Machine-learning estimates, not calculations

surrogate r²SCAN+rVV10 predicts that hexagonal Pt2B(10-10) on a rhombohedral RbErO2(0001) substrate (remark: this method failed a lab check: work of separation) has an ideal work of separation (W_sep) of 0.6 J m-2.
surrogate r²SCAN+rVV10 predicts that Ce(001) on Re-ended ReB2(0001) (rhenium diboride structure) (remark: this method has passed no lab check, and failed one on pairs that react) has a separation work of 3.8 J m-2.
surrogate r²SCAN+rVV10 gives orthorhombic Ni2Si(001) on a cubic PbSe(110) substrate (remark: this method failed a lab check: work of separation) an ideal work of separation (W_sep) of 1.5 J m-2.
surrogate r²SCAN+rVV10 gives R3m NiS(02-21) on Pm-3n Mo3Si(110) an ideal work of separation (W_sep) of 3.6 J m-2.
surrogate r²SCAN+rVV10 predicts that hexagonal YSi2(10-10) on a cubic Rb2TeCl6(110) substrate (remark: this method failed a lab check: work of separation) has an ideal work of separation (W_sep) of 0.2 J m-2.
surrogate r²SCAN+rVV10 gives cubic NbN(100) on a tetragonal NbAs(101) substrate an ideal work of separation (W_sep) of 1.9 J m-2.
surrogate r²SCAN+rVV10 predicts that Cd(0001)/Bi2O3(−101) (remark: this method failed a lab check: a work of adhesion's change between two substrates) has a separation work of 0.6 J m-2.
surrogate r²SCAN+rVV10 gives Nb(110)/NbSi2(0001) (remark: this method has passed no lab check, and failed one on pairs that react) a separation work of 4.6 J m-2.
surrogate r²SCAN+rVV10 gives AgMg(110)/BeO(11−20) (remark: this method failed a lab check: a work of adhesion's change between two substrates) a separation work of 0.5 J m-2.
surrogate r²SCAN+rVV10 predicts that R-3m La2GeI2(0001) on P-3m1 CaZn2P2(10-11) has an ideal work of separation (W_sep) of 0.3 J m-2.
surrogate r²SCAN+rVV10 predicts that CuZn(110) on WO2(111) (tugarinovite structure) (remark: this method has passed no lab check, and failed one on pairs that react) has a separation work of 1.5 J m-2.
surrogate r²SCAN+rVV10 gives orthorhombic Cu3Sn(001) on a tetragonal Mo2B(001) substrate an ideal work of separation (W_sep) of 3.3 J m-2.
surrogate r²SCAN+rVV10 gives hexagonal WN(0001) on a tetragonal ZnF2(100) substrate (remark: this method failed a lab check: work of separation) an ideal work of separation (W_sep) of 1.8 J m-2.
surrogate r²SCAN+rVV10 predicts that Bi(0001) on Ta2O5(110) (B-type pentoxide structure) (remark: this method failed a lab check: a work of adhesion's change between two substrates) has a separation work of 0.4 J m-2.
surrogate r²SCAN+rVV10 gives hexagonal NbB2(0001) on a hexagonal Ti5Si3(10-10) substrate an ideal work of separation (W_sep) of 5.2 J m-2.
surrogate r²SCAN+rVV10 predicts that cubic YSb(100) on a tetragonal RuO2(101) substrate has an ideal work of separation (W_sep) of 2.1 J m-2.
surrogate r²SCAN+rVV10 gives P4/nmm LaOCl(001) on Fm-3m LiH(100) an ideal work of separation (W_sep) of 0.2 J m-2.
surrogate r²SCAN+rVV10 predicts that CuAu(101)/CaZrO3(001) (remark: this method failed a lab check: a work of adhesion's change between two substrates) has a separation work of 1 J m-2.
surrogate r²SCAN+rVV10 predicts that F-43m ZnS(111)B on R-3m RbLaO2(0001) has an ideal work of separation (W_sep) of 0.4 J m-2.
surrogate r²SCAN+rVV10 predicts that cubic LuNiSb(110) on a rhombohedral CsICl2(10-11) substrate has an ideal work of separation (W_sep) of 2.1 J m-2.
surrogate r²SCAN+rVV10 gives monoclinic Y2MoO6(110) on a hexagonal MoTe2(0001) substrate an ideal work of separation (W_sep) of 0.2 J m-2.
surrogate r²SCAN+rVV10 predicts that hexagonal Ho(10-10) on a hexagonal Nb3Te4(10-10) substrate has an ideal work of separation (W_sep) of 2.4 J m-2.
surrogate r²SCAN+rVV10 gives cubic FeRh(100) on a cubic SrTiO3(100) substrate (remark: this method failed a lab check: work of separation) an ideal work of separation (W_sep) of 2.4 J m-2.
surrogate r²SCAN+rVV10 predicts that cubic Co2MnGa(100) on a tetragonal Sr3Ti2O7(001) substrate (remark: this method failed a lab check: work of separation) has an ideal work of separation (W_sep) of 1.7 J m-2.
surrogate r²SCAN+rVV10 predicts that tetragonal TiAl(001) on a hexagonal Hf5Ge3(0001) substrate has an ideal work of separation (W_sep) of 3.7 J m-2.
surrogate r²SCAN+rVV10 gives Fm-3m K2S(111) on R-3m KNdTe2(0001) an ideal work of separation (W_sep) of 0.5 J m-2.
surrogate r²SCAN+rVV10 gives hexagonal TaSi2(10-10) on a cubic BaTe(100) substrate (remark: this method failed a lab check: work of separation) an ideal work of separation (W_sep) of 1.2 J m-2.
surrogate r²SCAN+rVV10 predicts that cubic MgCu2(110) on an orthorhombic Si2CN4(100) substrate (remark: this method failed a lab check: work of separation) has an ideal work of separation (W_sep) of 1.6 J m-2.
surrogate r²SCAN+rVV10 gives tetragonal OsAl2(110) on a cubic Ge(100) substrate an ideal work of separation (W_sep) of 2.5 J m-2.
surrogate r²SCAN+rVV10 gives cubic Na(110) on a tetragonal Ta3B2(110) substrate an ideal work of separation (W_sep) of 1.6 J m-2.
surrogate r²SCAN+rVV10 predicts that cubic LaB6(111) on a hexagonal Ti2InN(0001) substrate has an ideal work of separation (W_sep) of 3.8 J m-2.
surrogate r²SCAN+rVV10 predicts that orthorhombic AlO2H(100) on a cubic PbS(100) substrate has an ideal work of separation (W_sep) of 0.4 J m-2.